* amorphous 97Y$_2$O$_3$-3P$_2$O$_5$ (mol%): ML-r2SCAN (remark: a learned potential made the glass) static dielectric constant 18
* amorphous P87La13 oxide: ML-r2SCAN (remark: a learned potential made the glass) static dielectric constant 6.4
* amorphous 29.9La$_2$O$_3$-41.6PbO-28.6CaO (mol%): ML-r2SCAN (remark: a learned potential made the glass) static dielectric constant 20
* amorphous 38.7Ta$_2$O$_5$-29.4Bi$_2$O$_3$-31.9HfO$_2$ (mol%): ML-r2SCAN (remark: a learned potential made the glass) static dielectric constant 23